The numbers that follow are not calculations or measurements: all are machine-learned estimates of what the specified method would give. Some random noise has been added.

Going by surrogate HSE06, the defect-defect binding energy for a pair of adjacent defects in SiGe (F-43m) comprising an extra Hf atom between lattice sites and substitutional Be on the Ge site (remark: all defects neutral) should be 2.4 eV.
If surrogate HSE06 is used for Br occupying one Si site and one C atom in place of a host Si atom side by side in SiGe, the resulting defect binding energy (pair and separate parts all uncharged, positive means bound) is about 0.45 eV.
For interstitial N attached to the vacancy-dopant cluster Bi3V in Ge, surrogate HSE06 gives the interstitial binding energy (relative to the existing neutral cluster and a distant neutral interstitial, positive if bound) as 1.8 eV.
For a single Mn atom replacing Si as a nearest neighbour of Ga at a site normally held by Ge in SiGe, ordered as zinc blende (the real alloy is random), the pairing energy (isolated neutral defects minus neutral pair, positive if bound) at the surrogate HSE06 level of theory is 0.1 eV.
According to surrogate HSE06, the defect-defect binding energy for Hf on the Ge sublattice in the first coordination shell of one O atom in an interstitial position in Ge (Fd-3m) (remark: all defects neutral) equals about 2.11 eV.
In this work, the pair dissociation energy (energy needed to split the neutral pair into isolated neutral defects) for substitutional Fe on the Ge site as a nearest neighbour of Nb on the Ge sublattice in SiGe, ordered as zinc blende (the real alloy is random) at the surrogate HSE06 level is 1.6 eV.
Using surrogate HSE06, we find that the incremental binding energy (separate cluster and interstitial minus the combined complex, all neutral) for germanium containing the F interstitial attached to a vacant site bordered by four Ga in substitutional positions is 2.8 eV.
